Calculated results with some random noise added

Q: What does approximate hybrid DFT (HSE06) give for a pair made of yttrium substituting for hafnium and strontium substituting for hafnium in polar orthorhombic HfO2 in Pca2_1?
A: The pair binding energy (energy released on pairing) for (Sr_Hf–Y_Hf)′′′ from Sr_Hf′′ + Y_Hf′ is -0.35 eV.

Q: What does approximate hybrid DFT (HSE06) give for a pair made of lithium substituting for aluminum and beryllium substituting for aluminum in wurtzite AlN in P6_3mc?
A: The pair binding energy (energy released on pairing) for (Be_Al–Li_Al)′′′ from Be_Al′ + Li_Al′′ is -1.17 eV.

Q: What does approximate DFT (r2SCAN) give for Co migration by the interstitial mechanism in Y2O3 in Ia-3 (bixbyite, charge +1, unpaired electrons: 2)?
A: The 3D migration energy barrier Em is 1.08 eV.

Task: estimate the approximate hybrid DFT (HSE06) result for a pair made of antimony substituting for silicon and phosphorus substituting for silicon in zinc-blende Si0.5Ge0.5 in F-43m (an ordered alloy) (remark: P_Si(+1) can rearrange into a lower defect).
Answer: pair binding energy (energy released on pairing) for neutral pair from neutral constituents -0.47 eV

Task: estimate the approximate hybrid DFT (HSE06) result for beryllium interstitial migration in hexagonal BN in P6_3/mmc (q = +2).
Answer: energy barrier for migration within the (0 0 1) plane 0.28 eV

Q: What does approximate hybrid DFT (HSE06) give for a pair made of lanthanum substituting for aluminum and calcium substituting for aluminum in alpha-Al2O3 (remark: the host may rearrange around Ca_Al–La_Al(+1))?
A: The pair binding energy (energy released on pairing) for (Ca_Al–La_Al)^{•} from Ca_Al^{×} + La_Al^{•} is 0.36 eV.

Q: What does approximate DFT (r2SCAN) give for copper interstitial migration in bixbyite In2O3 in Ia-3 (q = +1)?
A: The 3D migration energy barrier Em is 0.26 eV.

Task: estimate the approximate hybrid DFT (HSE06) result for Hf on Ga's site next to N on O's site in beta-Ga2O3 in C2/m.
Answer: pair binding energy (energy released on pairing) for (Hf_Ga–N_O)^{×} from Hf_Ga^{•} + N_O′ 0.24 eV